Approximate values from a learned model for materials that may not exist (not first-principles results):

Calculations on SrSn0.25Ti0.75O3/KNbO3 on NdScO3(001) with an ML model of a dielectric-dependent hybrid+SOC (remark: this method failed a lab check) yield an E_c(KNbO₃) - E_c(SrSn₀.₂₅Ti₀.₇₅O₃) of -0.7 eV.
Calculations on the junction between SrHfO₃ and KTaO₃ grown on SrTi₀.₅Ge₀.₅O₃(001) with an ML model of a dielectric-dependent hybrid+SOC (remark: this method failed a lab check) yield an E_c(KTaO₃) - E_c(SrHfO₃) of -2.4 eV.
With an ML model of a dielectric-dependent hybrid+SOC, we obtain for the junction between Ba₀.₅Pb₀.₅Hf₀.₂₅Sn₀.₇₅O₃ and SrSn₀.₇₅Hf₀.₂₅O₃ grown on SrTiO₃(001) (remark: this method failed a lab check) an E_c(SrHf₀.₂₅Sn₀.₇₅O₃) - E_c(Ba₀.₅Pb₀.₅Hf₀.₂₅Sn₀.₇₅O₃) of 0.7 eV.
With an ML model of a dielectric-dependent hybrid+SOC, we obtain for the junction between Pb₀.₅Ba₀.₅TiO₃ and BaTi₀.₅Hf₀.₅O₃ grown on LaScO₃(001) (remark: this method failed a lab check) an E_c(BaHf₀.₅Ti₀.₅O₃) - E_c(Ba₀.₅Pb₀.₅TiO₃) of 0.8 eV.
With an ML model of a dielectric-dependent hybrid+SOC, we obtain for the junction between β-Al₀.₂₅In₀.₅Ga₁.₂₅O₃ and β-Ga₀.₅Al₁.₅O₃ grown on β-In₀.₂₅Ga₁.₇₅O₃(010) (remark: this method failed a lab check) an E_c(β-Al₁.₅Ga₀.₅O₃) - E_c(β-Al₀.₂₅In₀.₅Ga₁.₂₅O₃) of 1.6 eV.
Calculations on the junction between β-Al₁.₅In₀.₂₅Ga₀.₂₅O₃ and β-AlGaO₃ grown on β-Al₀.₂₅Ga₁.₇₅O₃(001) with an ML model of a dielectric-dependent hybrid+SOC (remark: this method failed a lab check) yield an E_c(β-AlGaO₃) - E_c(β-Al₁.₅In₀.₂₅Ga₀.₂₅O₃) of 0.0 eV.
With an ML model of a dielectric-dependent hybrid+SOC, we obtain for the junction between CaGe₀.₂₅Sn₀.₇₅O₃ and Na₀.₅K₀.₅NbO₃ grown on SrTiO₃(001) (remark: this method failed a lab check) an E_c(K₀.₅Na₀.₅NbO₃) - E_c(CaSn₀.₇₅Ge₀.₂₅O₃) of -1.2 eV.
Calculations on the junction between SrSn₀.₇₅Zr₀.₂₅O₃ and LaY₀.₂₅Al₀.₇₅O₃ grown on SrTiO₃(001) with an ML model of a dielectric-dependent hybrid+SOC (remark: this method failed a lab check) yield an E_c(LaAl₀.₇₅Y₀.₂₅O₃) - E_c(SrZr₀.₂₅Sn₀.₇₅O₃) of 1.2 eV.
Calculations on BiAl0.25Lu0.75O3/LaScO3 on La0.5Bi0.5ScO3(001) with an ML model of a dielectric-dependent hybrid+SOC (remark: this method failed a lab check) yield an E_c(LaScO₃) - E_c(BiAl₀.₂₅Lu₀.₇₅O₃) of 1.8 eV.
With an ML model of a dielectric-dependent hybrid+SOC, we obtain for BaZr0.5Sn0.5O3/LaScO3 on BiLuO3(001) (remark: this method failed a lab check) an E_c(LaScO₃) - E_c(BaZr₀.₅Sn₀.₅O₃) of 0.0 eV.
Calculations on LaAl0.75Sc0.25O3/SrGeO3 on AgSbO3(001) with an ML model of a dielectric-dependent hybrid+SOC (remark: this method failed a lab check) yield an E_c(SrGeO₃) - E_c(LaAl₀.₇₅Sc₀.₂₅O₃) of -3.6 eV.
Calculations on LaAl0.75Sc0.25O3/Ba0.5Sr0.5TiO3 on KTa0.25Nb0.75O3(001) with an ML model of a dielectric-dependent hybrid+SOC (remark: this method failed a lab check) yield an E_c(Ba₀.₅Sr₀.₅TiO₃) - E_c(LaAl₀.₇₅Sc₀.₂₅O₃) of -2.4 eV.
With an ML model of a dielectric-dependent hybrid+SOC, we obtain for the junction between β-Ga₀.₇₅Al₁.₂₅O₃ and β-Ga₁.₂₅Al₀.₇₅O₃ grown on β-AlIn₀.₂₅Ga₀.₇₅O₃(001) (remark: this method failed a lab check) an E_c(β-Al₀.₇₅Ga₁.₂₅O₃) - E_c(β-Al₁.₂₅Ga₀.₇₅O₃) of -0.5 eV.
With an ML model of a dielectric-dependent hybrid+SOC, we obtain for β-Al0.75In0.5Ga0.75O3/β-AlIn0.5Ga0.5O3 on β-Al0.75Ga1.25O3(001) (remark: this method failed a lab check) an E_c(β-AlIn₀.₅Ga₀.₅O₃) - E_c(β-Al₀.₇₅In₀.₅Ga₀.₇₅O₃) of 0.1 eV.
Calculations on the junction between PbTi₀.₇₅Zr₀.₂₅O₃ and CaTi₀.₇₅Sn₀.₂₅O₃ grown on SrTiO₃(001) with an ML model of a dielectric-dependent hybrid+SOC (remark: this method failed a lab check) yield an E_c(CaSn₀.₂₅Ti₀.₇₅O₃) - E_c(PbZr₀.₂₅Ti₀.₇₅O₃) of 0.4 eV.
Calculations on the junction between BiYO₃ and Ag₀.₅K₀.₅NbO₃ grown on NdScO₃(001) with an ML model of a dielectric-dependent hybrid+SOC (remark: this method failed a lab check) yield an E_c(K₀.₅Ag₀.₅NbO₃) - E_c(BiYO₃) of -1.6 eV.
Calculations on the junction between SrTiO₃ and AgTaO₃ grown on K₀.₅Ag₀.₅TaO₃(001) with an ML model of a dielectric-dependent hybrid+SOC (remark: this method failed a lab check) yield an E_c(AgTaO₃) - E_c(SrTiO₃) of 0.1 eV.
With an ML model of a dielectric-dependent hybrid+SOC, we obtain for the junction between β-AlGaO₃ and β-AlGa₀.₅In₀.₅O₃ grown on β-Al₀.₅Ga₁.₅O₃(2̄01) (remark: this method failed a lab check) an E_c(β-AlIn₀.₅Ga₀.₅O₃) - E_c(β-AlGaO₃) of -0.6 eV.
With an ML model of a dielectric-dependent hybrid+SOC, we obtain for the junction between Sr₀.₅Ca₀.₅Hf₀.₂₅Sn₀.₇₅O₃ and NaTaO₃ grown on PbGeO₃(001) (remark: this method failed a lab check) an E_c(NaTaO₃) - E_c(Sr₀.₅Ca₀.₅Hf₀.₂₅Sn₀.₇₅O₃) of -1.1 eV.
With an ML model of a dielectric-dependent hybrid+SOC, we obtain for the junction between LaIn₀.₂₅Ga₀.₇₅O₃ and PbTiO₃ grown on SrTiO₃(001) (remark: this method failed a lab check) an E_c(PbTiO₃) - E_c(LaGa₀.₇₅In₀.₂₅O₃) of -2.1 eV.
Calculations on the junction between β-Ga₁.₅In₀.₅O₃ and β-Al₁.₂₅In₀.₅Ga₀.₂₅O₃ grown on β-Al₁.₂₅Ga₀.₇₅O₃(2̄01) with an ML model of a dielectric-dependent hybrid+SOC (remark: this method failed a lab check) yield an E_c(β-Al₁.₂₅In₀.₅Ga₀.₂₅O₃) - E_c(β-In₀.₅Ga₁.₅O₃) of 0.8 eV.
Calculations on the junction between β-Al₁.₂₅In₀.₂₅Ga₀.₅O₃ and β-AlGa₀.₇₅In₀.₂₅O₃ grown on β-Al₀.₂₅Ga₁.₇₅O₃(001) with an ML model of a dielectric-dependent hybrid+SOC (remark: this method failed a lab check) yield an E_c(β-AlIn₀.₂₅Ga₀.₇₅O₃) - E_c(β-Al₁.₂₅In₀.₂₅Ga₀.₅O₃) of -0.1 eV.
Calculations on the junction between β-Al₁.₂₅In₀.₅Ga₀.₂₅O₃ and β-Ga₀.₅Al₁.₅O₃ grown on β-Al₁.₂₅Ga₀.₇₅O₃(010) with an ML model of a dielectric-dependent hybrid+SOC (remark: this method failed a lab check) yield an E_c(β-Al₁.₅Ga₀.₅O₃) - E_c(β-Al₁.₂₅In₀.₅Ga₀.₂₅O₃) of 1.3 eV.
With an ML model of a dielectric-dependent hybrid+SOC, we obtain for La0.5Bi0.5LuO3/Sr0.5Pb0.5HfO3 on Ba0.5Sr0.5Hf0.5Sn0.5O3(001) (remark: this method failed a lab check) an E_c(Sr₀.₅Pb₀.₅HfO₃) - E_c(La₀.₅Bi₀.₅LuO₃) of 0.3 eV.